Estimated by a model fitted to DFT

ML-r2SCAN+rVV10 predicts that a TiAl (101)/Ag2SO4 (011) stack (remark: this method failed a lab check: work of separation) has a work of separation of 2.01 J/m^2.

ML-r2SCAN+rVV10 predicts that the Rh (001)/TaN-terminated ε-Fe2N-structured Ta2N (−12−11) interface (remark: this method has passed no lab check, and failed one on pairs that react) has a work of separation of 5.67 J/m^2.

ML-r2SCAN+rVV10 gives a WC (11-20)/Nb3Au (100) stack a work of separation of 5.44 J/m^2.

ML-r2SCAN+rVV10 gives a BeO (10-10)/CaMg2As2 (10-11) stack a work of separation of 0.7 J/m^2.

ML-r2SCAN+rVV10 gives a BiInO3 (010)/WSe2 (0001) stack a work of separation of 0.37 J/m^2.

ML-r2SCAN+rVV10 predicts that a SrF2 (110)/KNbO3 (100) stack has a work of separation of 0.42 J/m^2.

ML-r2SCAN+rVV10 predicts that a TbZn (100)/PdCoO2 (01-12) stack has a work of separation of 3.81 J/m^2.

ML-r2SCAN+rVV10 predicts that Pnma BiF3(010) on C2/c SrAl4O7(001) has a work of separation of 1.78 J/m^2.

ML-r2SCAN+rVV10 predicts that the Ni (001)/FeB-structured TiSi (110) interface (remark: this method has passed no lab check, and failed one on pairs that react) has a work of separation of 4.45 J/m^2.

ML-r2SCAN+rVV10 gives the Rh (111)/ilmenite-structured ZnTiO3 (10−14) interface (remark: this method failed a lab check: a work of adhesion's change between two substrates) a work of separation of 1.39 J/m^2.

ML-r2SCAN+rVV10 predicts that an Ag3Sn (100)/GaSb (110) stack (remark: this method failed a lab check: work of separation) has a work of separation of 1.08 J/m^2.

ML-r2SCAN+rVV10 gives a HfH2 (101)/RbErS2 (10-14) stack (remark: this method failed a lab check: work of separation) a work of separation of 0.86 J/m^2.

ML-r2SCAN+rVV10 gives a Cu3Sn (001)/SrCuAs (10-12) stack (remark: this method failed a lab check: work of separation) a work of separation of 1.33 J/m^2.

ML-r2SCAN+rVV10 predicts that R-3m CaGa2As2(11-20) on Pnma SnS(100) has a work of separation of 0.46 J/m^2.

ML-r2SCAN+rVV10 predicts that a Li (110)/BaHI (001) stack (remark: this method failed a lab check: work of separation) has a work of separation of 0.27 J/m^2.

ML-r2SCAN+rVV10 predicts that a Mg (10-11)/NaNO3 (11-20) stack (remark: this method failed a lab check: work of separation) has a work of separation of 1.31 J/m^2.